Surrogate-model predictions

4H-silicon carbide, Ti_Si–Ni_i center by ML-HSE (remark: shallow levels aren't counted) → (0/−) defect level below the bottom of the conduction band 0.38 eV
HfO2 in Pca21, Sc on Hf's site next to interstitial F by estimated HSE (remark: shallow levels aren't counted) → (0/−) defect level above the top of the valence band 1.45 eV